Q: What does ML-r2SCAN with HSE06 band edges give for HfMo2 on GaAs(001) (remark: this method failed a lab check)?
A: The electron barrier is 0.51 eV.

Task: estimate the ML-r2SCAN with HSE06 band edges result for 3C-SiC(110) covered by Pd$_5$B$_2$ (remark: this method failed a lab check).
Answer: electron barrier 0.55 eV

Task: estimate the ML-r2SCAN with HSE06 band edges result for InAlAs$_2$(001) covered by MgLa (remark: this method failed a lab check).
Answer: electron barrier 0.12 eV

Task: estimate the ML-r2SCAN with HSE06 band edges result for SiGe(001) covered by Ru$_2$B$_3$ (remark: this method failed a lab check).
Answer: electron barrier 0.68 eV

Q: What does ML-r2SCAN with HSE06 band edges give for Si(111) covered by WIr$_3$, with interfacial Al (remark: this method failed a lab check)?
A: The electron barrier is 0.69 eV.

Q: What does ML-r2SCAN with HSE06 band edges give for 3C-SiC(110) covered by YB$_{12}$ (remark: this method failed a lab check)?
A: The electron barrier is 0.67 eV.

Q: What does ML-r2SCAN with HSE06 band edges give for c-BN(110) covered by Ta$_2$AlC (remark: this method failed a lab check)?
A: The electron barrier is 3.07 eV.

Task: estimate the ML-r2SCAN with HSE06 band edges result for Co2P on AlGaN2(0001) (remark: this method failed a lab check).
Answer: electron barrier 1.73 eV